Surrogate-model predictions

c-In2O3, interstitial Be atom complexed with C incorporated on the O sublattice by ML-estimated DFT-HSE06 (remark: shallow levels aren't counted) => transition level above valence band (+2/0) 2.26 eV
monoclinic ZrO2 (P21/c), Y incorporated on the Zr sublattice complexed with As incorporated on the Zr sublattice by ML-DFT-HSE06 (remark: shallow levels aren't counted) => transition level above valence band (+1/0) 0.53 eV